Estimates for ideal, clean interfaces

ThN(100)/YCuO2(10-10) by estimated r2SCAN+rVV10 (remark: this method failed a lab check: work of separation) → work of separation per unit area 1.79 J/m²
NiSi(011)/Ti4O5(101) by estimated r2SCAN+rVV10 → work of separation per unit area 3.23 J/m²
TiRe(100)/YbHg(110) by estimated r2SCAN+rVV10 → work of separation per unit area 3.04 J/m²
R-3m PtCoO2(0001) on I4/mcm TlSe(100) by estimated r2SCAN+rVV10 (remark: this method failed a lab check: work of separation) → work of separation per unit area 2.6 J/m²